Output of a DFT surrogate for known or invented materials (not simulated directly).

[ML-r2SCAN] As3Mn5Pb4Zr3 [Cm]: imaginary part of the interband dielectric function at 1.25 eV = 26
[ML-r2SCAN] Y6Pt5 [C2/m]: imaginary part of the interband dielectric function at 1.25 eV = 28
[ML-r2SCAN] Co22Fe8H5 [Fm-3m]: imaginary part of the interband dielectric function at 1.25 eV = 32
[ML-r2SCAN] V28CoNi7Mo21Au8 [P4/mmm]: imaginary part of the interband dielectric function at 1.25 eV = 51
[ML-r2SCAN] AsPd8Ta2 [Immm]: imaginary part of the interband dielectric function at 1.25 eV = 27
[ML-r2SCAN] Co3Ru [P63/mmc]: imaginary part of the interband dielectric function at 1.25 eV = 48
[ML-r2SCAN] Ba2Mg4InSb3 [P-4m2]: imaginary part of the interband dielectric function at 1.25 eV = 6
[ML-r2SCAN] B16Ni5 [Pmma]: imaginary part of the interband dielectric function at 1.25 eV = 25